Surrogate-model predictions

{"formula": "monoclinic HfO2", "case": "vacant O site directly beside the N_O substitutional defect", "xc": "ML-predicted HSE06", "remark": "shallow levels aren't counted", "(-1/-2) level measured from the valence band maximum [eV]": 5.57}
{"formula": "alpha-Al2O3", "sg": "R-3c", "case": "first-neighbour pair formed by a single Al interstitial and one W atom in place of a host Al atom", "xc": "estimated HSE06", "remark": "shallow levels aren't counted", "transition level above valence band (+1/0) [eV]": 5.81}
{"formula": "anatase TiO2", "case": "Ca_Ti substitution paired with substitutional tin on the titanium sublattice", "xc": "ML-estimated HSE06", "remark": "shallow levels aren't counted", "position of the +1/0 level above the VBM [eV]": 0.77}
{"formula": "CaF2", "sg": "Fm-3m", "case": "B on Ca's site next to Cl on F's site", "xc": "ML-predicted HSE06", "remark": "shallow levels aren't counted", "ε(+4/+3) referenced to the valence band edge [eV]": 0.31}
{"formula": "HfZrO4", "sg": "Pc", "case": "Sc_Hf-Y_Hf pair, an ordered alloy", "xc": "surrogate HSE06", "remark": "shallow levels aren't counted", "thermodynamic charge transition level (+1/0) from the valence band [eV]": 0.56}
{"formula": "4H-SiC", "case": "substitutional Al on the Si site and the Cl interstitial side by side", "xc": "estimated HSE06", "remark": "shallow levels aren't counted", "energy of the 0/-2 transition above the valence band top [eV]": 2.89}
{"formula": "rhombohedral LaAlO3", "case": "Cl interstitial in the first coordination shell of P substituting for La", "xc": "ML-HSE06", "remark": "shallow levels aren't counted", "+2/+1 ionization level above the VBM [eV]": 2.28}
{"formula": "diamond", "case": "substitutional Sn on the C sublattice next to substitutional Te on the C sublattice", "xc": "surrogate HSE06", "remark": "shallow levels aren't counted", "transition level above valence band (+2/+1) [eV]": 2.53}
{"formula": "baddeleyite (ZrO2)", "case": "Li_i defect directly beside Te occupying one O site", "xc": "estimated HSE06", "remark": "shallow levels aren't counted", "transition level above valence band (+5/+3) [eV]": 1.02}
{"formula": "wurtzite AlN", "case": "single Zn atom replacing Al immediately neighbouring one Mo atom in place of a host Al atom", "xc": "ML-predicted HSE06", "remark": "shallow levels aren't counted", "location of ε(0/-1) above the valence band edge [eV]": 3.89}
{"formula": "zinc-blende CdTe", "case": "As on Cd's site next to Sn on Cd's site", "xc": "ML-HSE06", "remark": "shallow levels aren't counted", "ε(+1/-1) − E_V [eV]": 1.21}
{"formula": "InGaZnO4", "sg": "P2/m", "case": "O substituting for In beside Mg in place of one Ga atom, an ordered alloy", "xc": "ML-predicted HSE06", "remark": "shallow levels aren't counted", "transition level above valence band (+1/0) [eV]": 0.78}